Surrogate-model predictions

We ran ML-estimated HSE06 on Ag on Hf's site next to W on Hf's site in HfO2 [Pca21] and found that its binding energy for Ag_Hf(-3) + W_Hf(+1) → Ag_Hf–W_Hf(-2) is 0.82 eV.
When a Ge-for-Si substitution paired with vanadium at an interstitial site in 4H-SiC is calculated with ML-estimated hybrid DFT (HSE06) (remark: shallow levels aren't counted), the transition level above valence band (+1/0) is 2.31 eV.